Machine-learning estimates, not calculations

Formula; Case; Method; Remark; Result
monoclinic HfO2; one N atom in place of a host O atom with the Na-on-Hf substitution as its nearest neighbour; ML-predicted HSE06; shallow levels aren't counted; E_C − ε(+2/+1) 4.17 eV
4H-SiC; one Se atom in place of a host Si atom and Pd occupying one C site side by side; surrogate HSE06; -; binding energy of the pair in charge state -1 2.01 eV
Hf0.5Zr0.5O2 in hafnia's polar orthorhombic form, with Hf and Zr in alternate (001) planes; first-neighbour pair formed by Cd at a site normally held by Hf and the Y_Hf substitutional defect; surrogate HSE06; -; binding energy associated with Cd_Hf(0) + Y_Hf(-1) → Cd_Hf–Y_Hf(-1) 0.39 eV